Estimated by a model fitted to DFT

{"compound": "P42/mnm SnO2(101) on R3m MoS2(0001)", "method": "ML-r2SCAN+rVV10", "work of separation per unit area [J/m^2]": 0.4}